{"formula": "InAs/In0.1875Al0.8125As on In0.625Al0.375As(001)", "xc": "ML-HSE06+SOC", "remark": "this method failed a lab check", "ΔE_v (InAs relative to In0.1875Al0.8125As) [eV]": 0.40}
{"formula": "MgS/AlGaAs (68.75% Al) heterojunction, pseudomorphic on InP(001)", "xc": "ML-HSE06+SOC", "remark": "this method failed a lab check", "ΔE_v (MgS relative to Al0.6875Ga0.3125As) [eV]": -2.13}